Estimates, from a fitted model

For each compound: ML-estimated bandgap [electron volts]; ML-estimated formation energy [eV/atom]; ML-estimated room-temperature thermal conductivity [W/(m K)]; ML-estimated Debye characteristic temperature [K]; ML-estimated highest phonon frequency [THz]
CsRb2SiF6: 8.65 -3.2 0.71 199 21.2
Ca0.29Ho0.007F2.71: 3.95 -1.3 1.58 206 26.7
ReLi3O5: 3.06 -2.1 2.66 441 26.9
Cu2PrS4: 1.23 -1.0 1.70 295 11.7
CsCdSbSe3: 1.84 -0.74 0.446 136 6.93
SbSe0.2S0.8I: 1.80 -0.31 0.77 146 9.01
Sc2Se2O7: 5.02 -2.3 3.05 369 26.1
La0.91Y0.09H3 (Fm-3m): 1.98 -0.61 3.48 398 46.4
IrRbO2: 1.81 -1.1 6.3 313 17.5
FeSrSO: 1.41 -1.9 2.77 312 18.0
SnAgLaS4: 1.94 -1.2 0.79 244 10.3
K2NbLi0.7Ag0.3S4: 2.62 -1.3 0.93 210 15.2
La2.59Ca0.41Te4: 1.05 -1.8 0.78 203 5.16
FeSeO3: 2.61 -1.2 3.10 360 24.7
Ba5Dy6Sb2Te3O14: 2.00 -3.0 1.40 266 20.7
TmNaSe2: 3.18 -1.9 2.85 246 5.76
La3SmGa6Cl9: 2.19 -1.8 2.81 237 8.95
AlEu2N3: 1.52 -1.5 6.2 407 20.0
GdAs3Hg3: 0.20 -0.36 1.09 171 6.52
K0.94Ag0.06InSe2O6: 4.38 -1.4 1.81 277 25.1
La3C0.7Ge0.3I5 (P-1): 0.69 -1.5 0.66 142 10.8
BiHoP2O8: 4.45 -2.7 2.11 392 33.0
Lu0.82Pr0.18VO4: 3.59 -3.1 6.3 399 27.1
LiGa0.87In0.13Te2: 1.97 -0.71 3.18 189 10.4
Ge0.4Sn0.6S: 1.32 -0.47 0.93 233 9.51
K0.98Cs0.02Br: 7.20 -2.0 3.04 167 3.59
Li2TeI6: 1.67 -0.70 0.58 132 7.54
Cu0.5Mg0.5Cr2Se4: 1.06 -0.77 2.39 260 9.56
Lu4TiSe4O4: 0.29 -2.8 1.72 263 17.4
K6Cu(WO5)2: 2.47 -2.1 1.59 273 27.4
Ag0.99Na0.01Cl: 3.26 -0.67 0.84 158 3.70
Mn0.05Ca2.95Cr2P2H4SiO14: 3.31 -2.5 2.00 539 61.2